Approximate values: calculated results with some random noise added.

With the approximate DFT-HSE06 functional, the (0 0 1) in-plane migration barrier for Ag migration by the interstitial mechanism in ZnO (P63mc, wurtzite, charge +1) works out to 0.05 eV.
Property: E_m (3D); system: nitrogen interstitial migration in Ir; approximate DFT-r2SCAN value: 2.57 eV.
We consider As migration by the interstitial mechanism in Si2N2O (Cmc21, orthorhombic, charge +1) (remark: At the highest saddle the closed shell isn't the lowest electronic state; If the spin changes on the way, to 2 unpaired electrons, the barrier in r2SCAN could be as low as 0.53 eV; If the spin changes on the way, to 2 unpaired electrons, the barrier in HSE06 could be as low as 0.58 eV), for which the approximate DFT-r2SCAN E_mig along [0 0 1] is 1.0 eV.
Approximate DFT-r2SCAN | Ca migration by the interstitial mechanism in HfO2 (P21/c, monoclinic, charge +2) | (-1 0 2) in-plane migration barrier | about 2.37 eV
According to approximate DFT-HSE06, the E_m (3D) for Pd migration by the interstitial mechanism in SrTiO3 (I4/mcm, tetragonal, charge +2) equals about 3.2 eV.
For Hf migration by the interstitial mechanism in YF3 (Pnma, orthorhombic, charge +2) (remark: At the highest saddle the closed shell isn't the lowest electronic state), we find the approximate DFT-HSE06 E_mig along [0 1 0] to be 0.91 eV.
Next is diffusion of boron-site gallium via boron vacancies in zinc-blende BAs (F-43m, q=-3) (remark: The r2SCAN search in 216 sites also met a path whose top is at only about 3.4 eV), where approximate DFT-HSE06 puts the E_m (3D) at about 3.68 eV.
Our approximate DFT-HSE06 estimate of the E_mig along [0 0 1] for zirconium interstitial migration in orthorhombic Si2N2O (Cmc2_1, q=+2, unpaired electrons: 2) is about 1.4 eV.
Question: For lanthanum interstitial migration in θ-Al2O3 (C2/m, q=+3), what is the E_mig along [0 1 0] in approximate DFT-HSE06? Answer: about 1.16 eV.
System: Zn migration by the interstitial mechanism in Ge (Fd-3m, diamond-cubic, charge +2); functional: approximate DFT-r2SCAN; E_m (3D): about 0.40 eV.
In the case of nickel interstitial migration in zinc-blende ZnS (F-43m, q=0), the E_m (3D) from approximate DFT-r2SCAN is 0.89 eV.
Estimated E_m (3D) for boron interstitial migration in GaAs (q=-1) (approximate DFT-r2SCAN): about 0.9 eV.
Going by approximate DFT-HSE06, the E_mig along [0 1 0] for silver interstitial migration in θ-Al2O3 (C2/m, q=+1) (remark: The lowest form's or the saddle's largest moves, in the smaller cell and then in HSE06, add up to over 0.8 Å, so HSE06's value is less sure) should be 0.8 eV.
For copper interstitial migration in garnet Y3Al5O12 (Ia-3d, q=+2, unpaired electrons: 1), approximate DFT-HSE06 gives the E_mig along [1 -1 -1] as about 0.90 eV.
With the approximate DFT-r2SCAN functional, the E_m (3D) for diffusion of gold-site titanium via gold vacancies in Au works out to about 0.71 eV.
The approximate DFT-HSE06 value of the E_m (3D) for ruthenium interstitial migration in diamond-cubic C (Fd-3m, q=0, unpaired electrons: 2) (remark: If the spin changes on the way, to 0 unpaired electrons, the barrier in r2SCAN could be as low as 4.01 eV; If the spin changes on the way, to 0 unpaired electrons, the barrier in HSE06 could be as low as 3.85 eV) is about 4.07 eV.
